compound & symmetry & theory & estimated minimum direct band gap [eV] \\
\hline
Ge2MoO5 & P1 & ML-DFT (r2SCAN) & 0.97 \\
CaZn$_4$Cu$_3$O$_8$ & Pnma, orthorhombic & ML-r2SCAN+U & 1.49 \\
KRbSnCl$_6$ & P-31c, trigonal & ML-r2SCAN+U & 3.78 \\
ordered KNa$_{0.5}$Rb$_{0.5}$S & Ibam, orthorhombic & ML-DFT (r2SCAN) & 2.96 \\